A fitted model's guesses (not first-principles results):

Task: estimate the ML-r2SCAN+U and HSE06 result for KAl(HPO$_3$)$_2$ (space group #186).
Answer: maximum k_t² 4.61 %

Task: estimate the ML-r2SCAN+U and HSE06 result for Ba$_2$ZnSi$_2$O$_7$ (space group #113).
Answer: maximum k_t² 0.00 %

Task: estimate the ML-r2SCAN result for ordered Mg$_{0.75}$Zn$_{0.25}$Se (space group #215).
Answer: maximum k_t² 0.85 %

Task: estimate the ML-r2SCAN result for LaZrF$_7$ (space group #4).
Answer: maximum k_t² 1.80 %

Task: estimate the ML-r2SCAN result for RbAu(BrO$_3$)$_4$ (space group #5).
Answer: maximum k_t² 5.42 %

Q: What does ML-r2SCAN and HSE06 give for Mn$_3$Be$_{10}$As$_6$Se$_5$S$_{17}$ (space group #7)?
A: The maximum k_t² is 0.35 %.

Q: What does ML-r2SCAN+rVV10 and r2SCAN give for GaSbSe (space group Cm)?
A: The maximum k_t² is 5.42 %.

Q: What does ML-r2SCAN give for H$_2$GaBO$_4$ (space group #82)?
A: The maximum k_t² is 2.04 %.

Task: estimate the ML-r2SCAN+U and HSE06 result for Au1 La1 Mn2 O12 Te2 (space group P1).
Answer: maximum k_t² 3.15 %

Q: What does ML-r2SCAN give for CdIn$_2$CuBiS$_6$ (space group #8)?
A: The maximum k_t² is 6.72 %.

Q: What does ML-r2SCAN give for Na$_2$AlBO$_4$ (space group #82)?
A: The maximum k_t² is 3.63 %.

Task: estimate the ML-r2SCAN+rVV10 and r2SCAN result for NaMg$_2$AlS$_4$ (space group #31).
Answer: maximum k_t² 4.30 %

Q: What does ML-r2SCAN+U give for SrNiTeO6 (space group P312)?
A: The maximum k_t² is 0.54 %.

Q: What does ML-r2SCAN give for LaThF7 (space group P21)?
A: The maximum k_t² is 2.92 %.

Task: estimate the ML-r2SCAN+rVV10 and r2SCAN result for AsAuSeS3 (space group P-6m2).
Answer: maximum k_t² 0.24 %

Task: estimate the ML-r2SCAN result for BiGaO$_2$Se (space group #99).
Answer: maximum k_t² 9.84 %

Q: What does ML-r2SCAN and HSE06 give for Sm$_3$MnAsS$_7$ (space group #173)?
A: The maximum k_t² is 12.08 %.

Q: What does ML-r2SCAN give for Na3MoO3N (space group Pmn21)?
A: The maximum k_t² is 18.51 %.

Task: estimate the ML-r2SCAN result for LiGaSn (space group F-43m).
Answer: maximum k_t² 0.45 %

Q: What does ML-r2SCAN give for K3Na9Re4S12N4 (space group P1)?
A: The maximum k_t² is 0.79 %.

Q: What does ML-r2SCAN+U and HSE06 give for RaBi$_3$Fe$_3$TiO$_{12}$ (space group #146)?
A: The maximum k_t² is 34.45 %.

Q: What does ML-r2SCAN give for ordered ZnSi$_{0.5}$Ge$_{0.5}$P$_2$ (space group #82)?
A: The maximum k_t² is 0.00 %.

Task: estimate the ML-r2SCAN result for Li$_5$In$_4$S$_7$IBr$_2$ (space group #109).
Answer: maximum k_t² 0.89 %

Task: estimate the ML-PBEsol+U result for CaNi3O4 (space group Ama2).
Answer: maximum k_t² 0.12 %

Task: estimate the ML-r2SCAN result for AgLa$_5$S$_8$ (space group #111).
Answer: maximum k_t² 0.91 %

Task: estimate the ML-r2SCAN result for Rb$_2$Bi$_2$SeSCl$_4$O$_8$ (space group #9).
Answer: maximum k_t² 4.95 %

Task: estimate the ML-r2SCAN result for LiH$_2$PO$_4$ (space group #33).
Answer: maximum k_t² 3.05 %

Task: estimate the ML-r2SCAN+rVV10 and r2SCAN result for Hg$_2$CaSe$_2$S (space group #36).
Answer: maximum k_t² 2.56 %

Task: estimate the ML-r2SCAN result for K$_2$GaBO$_4$ (space group #82).
Answer: maximum k_t² 1.03 %

Task: estimate the ML-r2SCAN+rVV10 and r2SCAN result for Ag3In2AlSe6 (space group C2).
Answer: maximum k_t² 1.33 %

Task: estimate the ML-r2SCAN result for NaScBiPSe$_4$ (space group #33).
Answer: maximum k_t² 2.51 %

Q: What does ML-r2SCAN give for Na6AuS2I3 (space group P2)?
A: The maximum k_t² is 0.37 %.